Within ML-r²SCAN+rVV10, cobalt(0001) deposited on tugarinovite-structured tungsten dioxide (100) (remark: this method failed a lab check) is found to have a work of separation of 2.11 J/m².

lead(111) deposited on N-terminated tantalum nitride (10−12) (tungsten carbide type) was studied in ML-r²SCAN+rVV10 (remark: this method failed a lab check), where its work of separation equals 0.90 J/m².

CoAl(110) on SnO2(110) (rutile structure) was studied in ML-r²SCAN+rVV10 (remark: this method failed a lab check), where its work of separation equals 1.99 J/m².

Within ML-r²SCAN+rVV10, Ir(001) on Si-ended W5Si3(110) (W5Si3 structure) (remark: this method failed a lab check) is found to have a work of separation of 5.02 J/m².

Within ML-r²SCAN+rVV10, thallium(0001) deposited on B-type pentoxide-structured tantalum pentoxide (110) (remark: this method failed a lab check) is found to have a work of separation of 0.62 J/m².

Within ML-r²SCAN+rVV10, CuPd(110) deposited on rock salt-structured vanadium nitride (001) (remark: this method failed a lab check) is found to have a work of separation of 2.15 J/m².

Within ML-r²SCAN+rVV10, lead(001) deposited on orthorhombic perovskite-structured calcium zirconate (001) (remark: this method failed a lab check) is found to have a work of separation of 0.50 J/m².

potassium(110) deposited on fluorite-structured ceria(111) was studied in ML-r²SCAN+rVV10 (remark: this method failed a lab check), where its work of separation equals 0.98 J/m².

Within ML-r²SCAN+rVV10, V(110) on LiF(001) (rock salt structure) (remark: this method failed a lab check) is found to have a work of separation of 0.33 J/m².

strontium(001) deposited on cubic perovskite-structured potassium magnesium fluoride (110) was studied in ML-r²SCAN+rVV10 (remark: this method failed a lab check), where its work of separation equals 0.57 J/m².

Within ML-r²SCAN+rVV10, iridium(001) deposited on matlockite-structured lanthanum oxybromide (001) (remark: this method failed a lab check) is found to have a work of separation of 0.65 J/m².

nickel(111) deposited on MnP-structured nickel monosilicide (011) was studied in ML-r²SCAN+rVV10 (remark: this method failed a lab check), where its work of separation equals 3.81 J/m².